Machine-learning estimates, not calculations

formula & symmetry & system & theory & remark & result \\
\hline
zinc-blende GaAs & F-43m & B on Ga's site next to W on Ga's site & ML-HSE06 & shallow levels aren't counted & trap level E$_{t}$ − E$_{v}$ (+1/0) 1 eV \\
α-Al2O3 & R-3c & F on O's site next to Fe on Al's site & ML-estimated HSE06 & - & association energy (positive if bound) for (F$_\text{O}$–Fe$_\text{Al}$)$^{-2}$ formed from F$_\text{O}^{-1}$ + Fe$_\text{Al}^{-1}$ 1.5 eV \\
zinc-blende InP & #216 & cadmium substitutional on indium paired with the chlorine interstitial & estimated HSE06 & - & association energy (positive if bound) for neutral pair from neutral constituents 1.51 eV \\
HfZrO4 & Pc & Lu on Zr's site next to Y on Hf's site, an ordered alloy & ML-estimated HSE06 & shallow levels aren't counted & trap level E$_{t}$ − E$_{v}$ (+2/+1) 0.4 eV \\
hexagonal La$_{2}$O$_{3}$ & - & hydrogen interstitial paired with the nitrogen interstitial & ML-estimated HSE06 & - & association energy (positive if bound) for (H$_\text{i}$–N$_\text{i}$)$^{+2}$ formed from H$_\text{i}^{+1}$ + N$_\text{i}^{+1}$ 0.23 eV \\
wurtzite GaN & - & hydrogen interstitial paired with the nickel interstitial & surrogate HSE06 & - & association energy (positive if bound) for (H$_\text{i}$–Ni$_\text{i}$)$^{-1}$ formed from H$_\text{i}^{-1}$ + Ni$_\text{i}^{0}$ 0.56 eV \\
4H-SiC & - & vacancy-assisted diffusion of substitutional iodine on silicon sites, charge state +2 & ML-estimated r²SCAN & - & migration barrier 5.8 eV \\
InGaZnO$_{4}$ & #10 & scandium substitutional on zinc paired with the fluorine interstitial, long-range-ordered alloy & estimated HSE06 & - & association energy (positive if bound) for (Sc$_\text{Zn}$–F$_\text{i}$)$^{+1}$ formed from Sc$_\text{Zn}^{+1}$ + F$_\text{i}^{0}$ 0.38 eV \\
zircon-type HfSiO$_{4}$ & - & gallium substitutional on hafnium paired with a tin substitutional on hafnium & ML-estimated HSE06 & shallow levels aren't counted & trap level E$_{t}$ − E$_{v}$ (+1/0) 0.31 eV \\
beta-Si$_{3}$N$_{4}$ & #176 & indium substitutional on silicon paired with a phosphorus substitutional on silicon & ML-HSE06 & - & association energy (positive if bound) for (In$_\text{Si}$–P$_\text{Si}$)$^{+1}$ formed from In$_\text{Si}^{0}$ + P$_\text{Si}^{+1}$ 0.38 eV \\
SiO2 & P3221 & Br migration by the vacancy mechanism, α-quartz, on O's site, paired with a vacancy of O, charge +3 & ML-r²SCAN & - & migration barrier 3.51 eV \\
cubic GaP & - & nitrogen substitutional on phosphorus paired with a selenium substitutional on phosphorus & ML-estimated HSE06 & - & association energy (positive if bound) for (N$_\text{P}$–Se$_\text{P}$)$^{+1}$ formed from N$_\text{P}^{0}$ + Se$_\text{P}^{+1}$ 0.04 eV \\